Properties predicted by machine learning for known or invented materials (not first-principles results)

According to ML-r2SCAN, KBa(NH)(NH2) (space group P21/m) has an electronic dielectric permittivity εel (r2SCAN meta-GGA) of 3.41.
According to ML-r2SCAN and r2SCAN+rVV10, Li2In2SeS3 (space group C2) has a high-frequency dielectric constant ε∞ of 4.84.
At the ML-r2SCAN level, monoclinic rubidium ditungstate (space group P21/c) shows a high-frequency dielectric constant ε∞ of 3.79.
At the ML-r2SCAN level, Na2GdYO4 (space group I-4m2) shows an electronic dielectric permittivity εel (r2SCAN meta-GGA) of 3.60.
At the ML-r2SCAN level, orthorhombic ordered Zn0.75Hg0.25PdF6 (space group Pmn21) shows an electronic dielectric permittivity εel (r2SCAN meta-GGA) of 3.33.
According to ML-HSE06, monoclinic zinc metasilicate (space group C2/c) has a high-frequency dielectric constant ε∞ of 2.91.
According to ML-r2SCAN, monoclinic Na26Sn2P3S15Cl15 (space group P21/c) has a high-frequency dielectric constant ε∞ of 3.20.
According to ML-r2SCAN, orthorhombic Ca3Al2P4 (space group Pnnm) has a high-frequency dielectric constant ε∞ of 7.62.
According to ML-HSE06, Ca3PSb (space group Pnma) has a high-frequency dielectric constant ε∞ of 7.64.
At the ML-r2SCAN and r2SCAN+rVV10 level, monoclinic CdIn2Te2Se2 (space group C2) shows a high-frequency dielectric constant ε∞ of 7.73.
According to ML-r2SCAN+U and HSE06, Y5Co2O12 (space group P1) has a high-frequency dielectric constant ε∞ of 5.54.
According to ML-HSE06, orthorhombic Be6IN3Cl2 (space group Pnma) has a high-frequency dielectric constant ε∞ of 3.75.
According to ML-r2SCANh, triclinic LuZn3CuMo6O18 (space group P-1) has a high-frequency dielectric constant ε∞ of 6.09.
According to ML-HSE06, monoclinic terbium calcium oxyborate (space group Cm) has a high-frequency dielectric constant ε∞ of 2.87.
At the ML-r2SCAN and r2SCAN+rVV10 level, hexagonal ScB3S6 (space group P-6c2) shows a high-frequency dielectric constant ε∞ of 5.29.
According to ML-HSE06, orthorhombic Ba2NbCrSn4Te7S3 (space group Amm2) has a high-frequency dielectric constant ε∞ of 13.4.
At the ML-HSE06 level, Cu2AsO4 (space group P-1) shows a high-frequency dielectric constant ε∞ of 4.44.
According to ML-r2SCAN, orthorhombic BaSn2GeB4O10 (space group Pnma) has an electronic dielectric permittivity εel (r2SCAN meta-GGA) of 3.49.
At the ML-r2SCAN level, monoclinic Li2CeYTe4 (space group P2/m) shows an electronic dielectric permittivity εel (r2SCAN meta-GGA) of 7.16.
At the ML-r2SCAN level, monoclinic Na5Nb7As2O25 (space group Pc) shows an electronic dielectric permittivity εel (r2SCAN meta-GGA) of 4.57.
At the ML-r2SCAN level, orthorhombic sodium metaphosphate (space group Pmc21) shows a high-frequency dielectric constant ε∞ of 2.22.
According to ML-r2SCAN and HSE06, orthorhombic Mn2SnS4 (space group Pnma) has a high-frequency dielectric constant ε∞ of 6.25.
According to ML-HSE06, RhAsTe (space group P213) has a high-frequency dielectric constant ε∞ of 19.3.
At the ML-r2SCAN+U and HSE06 level, trigonal Cs2WF6 (space group P-3m1) shows a high-frequency dielectric constant ε∞ of 2.28.